Estimates, from a fitted model

compound | ML-estimated band gap [eV]
LaCrO2.76N0.24 2.3
NaGa5SrO9 4.4
C222 Ba$_{0.75}$Sr$_{0.25}$Ti$_3$Co$_2$O$_{10}$ 1.9
Au9Rb4S12Sb4 2.1
Nb2 Rb3 S12 Sr1 2.1
Bi4 K1 O12 Sb3 2.9
Ba6 O17 Sn4 Tb2 (P6$_3$/mmc) 4.0
Ba2Mn0.94Co0.06Ag1.86S2O2 1.5
Al1.4Sb0.6Se3 1.9
GaAs$_{0.43}$P$_{0.57}$ 2.0
Zn$_{0.61}$Mn$_{0.45}$Ru$_{1.746}$Sb$_{0.194}$O$_4$ 1.0
As2 Cd1 Na3 P3 Zn5 1.3
Pbca Ca$_2$Si$_{0.98}$Hf$_{0.02}$H$_2$O$_5$ 6.7
In$_{1.92}$Tb$_{0.08}$O$_3$ 3.6
HoSBr 3.7
Cd1 N2 Si1 3.2
Ba1 Fe1 La2 O5 1.8
Sr$_2$CdSb$_{0.2}$As$_{1.8}$ 1.1
Ba2 Li3 Na1 S5 (C2/m) 2.8
Hg$_{0.17}$TeZn$_{0.83}$ 1.4
P6$_3$/mmc MoS$_{1.33}$Se$_{0.67}$ 1.8
Li2 S4 Si1 Sr1 4.3
Br3 Cl3 Cs2 Pb1 (Fm$\bar{3}$m) 2.4
SrTi0.7Ge0.3O3 3.2